| compound | functional | result |
|---|---|---|
| F-43m InSb(110) on F-43m GaSb(110) | ML-r²SCAN+rVV10 with HSE06 band edges | VBO (InSb − GaSb) -0.2 eV |
| film of GeSe(001) (Pnma) on V2O5(001) (P21/m) | ML-r²SCAN+rVV10 with HSE06 band edges | VBO (GeSe − V2O5) 2.3 eV |
| film of KF(100) (Fm-3m) on HfO2(010) (Pbca) | ML-r²SCAN+rVV10 with HSE06 band edges | VBO (KF − HfO2) -2.5 eV |
| film of AgCuS(110) (Cmcm) on LaAlO3(110) (Pm-3m), lattice match 2 | ML-r²SCAN+rVV10 with HSE06 band edges | VBO (AgCuS − LaAlO3) 2.8 eV |
| film of La3TaO7(110) (Cmcm) on HfO2(100) (P42/nmc) | ML-r²SCAN+rVV10 with HSE06 band edges | VBO (La3TaO7 − HfO2) 0.8 eV |
| film of SrF2(111) (Fm-3m) on CuAlO2(01-12) (R-3m) | ML-r²SCAN+rVV10 with HSE06 band edges | VBO (SrF2 − CuAlO2) -4.8 eV |
| film of Bi2SiO5(100) (Cmc21) on Cu2HgGeS4(001) (I-42m) | ML-r²SCAN+rVV10 with HSE06 band edges | VBO (Bi2SiO5 − Cu2HgGeS4) -2.5 eV |
| film of BaAgSb(10-12) (P63/mmc) on CdCN2(11-20) (R-3m) | ML-r²SCAN+rVV10 with HSE06 band edges | VBO (BaAgSb − CdCN2) 2.1 eV |
| film of Cu3VS4(110) (P-43m) on NaLaO2(10-14) (R-3m), lattice match 2 | ML-r²SCAN+rVV10 with HSE06 band edges | VBO (Cu3VS4 − NaLaO2) 1.0 eV |
| film of InGaAs2(112) (P-4m2) [zincblende (110)] on CeO2(111) (Fm-3m) | ML-r²SCAN+rVV10 with HSE06 band edges | VBO (InGaAs2 − CeO2) 2.6 eV |
| film of RuSb2(110) (Pnnm) on Rb2O(110) (Fm-3m), lattice match 2 | ML-r²SCAN+rVV10 with HSE06 band edges | VBO (RuSb2 − Rb2O) 1.0 eV |
| P21/c ZrO2(110) on P63mc BeO(10-10) | ML-r²SCAN+rVV10 with HSE06 band edges | VBO (ZrO2 − BeO) 0.6 eV |
| Pm-3m KZnF3(100) on P63mc InN(11-20), fit 2 | ML-r²SCAN+rVV10 with HSE06 band edges | VBO (KZnF3 − InN) -2.5 eV |
| film of Cu3TaTe4(100) (P-43m) on BaTiO3(110) (P4mm), lattice match 2 | ML-r²SCAN+rVV10 with HSE06 band edges | VBO (Cu3TaTe4 − BaTiO3) 2.3 eV |
| film of ScN(100) (Fm-3m) on CaO2(001) (I4/mmm) | ML-r²SCAN+rVV10 with HSE06 band edges | VBO (ScN − CaO2) 2.2 eV |
| film of CdS(11-20) (P63mc) on CaZrO3(001) (Pnma) | ML-r²SCAN+rVV10 with HSE06 band edges | VBO (CdS − CaZrO3) 1.2 eV |